Machine-learning estimates, not calculations

Sn(110) [I4₁/amd] on an Al₄C₃(0001) [R3̄m] substrate
functional: ML-r²SCAN+rVV10
remark: this method failed a lab check: work of separation
work of separation: 0.6 J/m²

ZrIr₃(110) [Pm3̄m] on an YB₄(100) [P4/mbm] substrate
functional: ML-r²SCAN+rVV10
work of separation: 4.4 J/m²

MoGe₂(001) [Pnma] on a Nb₂GaC(101̄0) [P6₃/mmc] substrate
functional: ML-r²SCAN+rVV10
work of separation: 2.7 J/m²

ZrRh₃(100) [Pm3̄m] on a Cr₃C₂(001) [Pnma] substrate
functional: ML-r²SCAN+rVV10
work of separation: 5.5 J/m²